Approximate values from a learned model for real and hypothetical materials:

SrMgSi2O6 in C2/c, (110) surface
functional: ML-r²SCAN+rVV10
ionization potential: 7.00 eV

RuAl(110) on MgTiO3(10−14) (ilmenite structure)
functional: ML-r²SCAN+rVV10 with HSE06 band edges
electron barrier: 1.17 eV

Au<sub>2</sub>InIrZr<sub>2</sub>(0 1 0) slab in No. 38
functional: ML-RPBE
adsorption energy of H by RPBE: -0.32 eV

ordered InSb<sub>0.25</sub>P<sub>0.75</sub> in No. 215, at 300 K
functional: ML-r²SCAN+rVV10
isotopically pure lattice thermal conductivity: 20.3 W/(m K)

amorphous Ga0.8Al0.2O1.5 on monolayer MoS2
functional: ML-r²SCAN with hybrid band edges
remark: a learned potential made the glass; this method failed a lab check
electron barrier: 0.47 eV

non-crystalline Ga<sub>16</sub>Ge<sub>28</sub>Sb<sub>25</sub>Se<sub>31</sub>
functional: ML-r²SCAN+rVV10
remark: a learned potential made the glass
density: 5.29 g/cm³

AlErGa<sub>7</sub> in No. 194
functional: ML-r²SCAN
shear modulus: 21.2 GPa

YPd5Au in Cmcm
functional: ML-r²SCAN
shear modulus: 48.6 GPa

TiS2 in P-3m1, Ga on Ti's site, in the growth that favours it most
functional: ML-r²SCAN+rVV10 with HSE06 band edges
remark: further charges may be stable
formation energy with Fermi level in mid gap: 1.02 eV

Sn8Se in I4/mmm
functional: ML-r²SCAN
energy of formation: 0.06 eV per atom

AsBa<sub>4</sub>OSb in No. 107, at 300 K
functional: ML-r²SCAN+rVV10
isotopically pure lattice thermal conductivity: 1.04 W/(m K)

Ca<sub>2</sub>Mn<sub>3</sub>O<sub>8</sub> in No. 12
functional: ML-r²SCAN
shear modulus: 66 GPa